Estimated by a model fitted to DFT

With estimated HSE06, we obtain for Ni at an interstitial site with substitutional Ca on the Al site as its nearest neighbour in alpha-Al2O3 a binding energy (attraction positive) for Ca_Al(-1) + Ni_i(+1) → Ca_Al–Ni_i(0) of 0.7 eV.
With ML-estimated HSE06, we obtain for the F-on-O substitution with the Ca_Be substitutional defect as its nearest neighbour in wurtzite BeO in P63mc an equilibrium binding energy at the conduction band's bottom of 1.57 eV.
Calculations on a nearest-neighbor pair of a K atom occupying a Mo site and F substituting for S in 2H-MoS2 in P63/mmc with estimated HSE06 yield a fixed-charge binding energy for F_S(0) + K_Mo(-1) → F_S–K_Mo(-1) of 2.46 eV.
With ML-estimated HSE06, we obtain for substitutional B on the Ge sublattice next to a Li_i interstitial in zinc-blende SiGe (an ordered alloy) a pair binding energy for a Fermi level at mid-gap of 0.3 eV.
Calculations on a nearest-neighbor pair of interstitial oxygen and gallium at a phosphorus site in zinc-blende InP with ML-estimated HSE06 yield a binding energy (positive if they attract) (Fermi level at the valence band's top) of 0.46 eV.
With ML-estimated HSE06, we obtain for one Sc atom in place of a host Zn atom adjacent to In substituting for Zn in wurtzite ZnO a binding energy for E_F pinned at the valence band's top of -0.45 eV.
With ML-estimated HSE06, we obtain for a Cu atom at an interstitial site next to interstitial Ni in monoclinic HfO2 in P21/c a pair binding energy at total charge +3 of -0.15 eV.
With ML-estimated HSE06, we obtain for Mg on Si's site next to S on C's site in 4H-SiC a binding energy associated with Mg_Si(-1) + S_C(+2) → Mg_Si–S_C(+1) of 1.86 eV.
Calculations on a complex of a C_O substitution and La substituting for Sr in tetragonal SrTiO3 with estimated HSE06 yield a complex binding energy for total charge +7 of -0.14 eV.
Calculations on a sulfur atom at an interstitial site beside selenium on the sulfur site in 2H-WS2 with ML-estimated HSE06 yield a binding energy of the -1 complex of -0.06 eV.
Calculations on a vanadium interstitial paired with substitutional nitrogen on the oxygen site in magnesium oxide (MgO) in Fm-3m with ML-estimated HSE yield an association energy (neutral defects, > 0 is attractive) of 4.24 eV.
Calculations on In at a Ge site next to O replacing a Ge atom in germanium with surrogate HSE06 yield a defect-pair binding energy for In_Ge(-1) + O_Ge(+2) → In_Ge–O_Ge(+1) of 1.64 eV.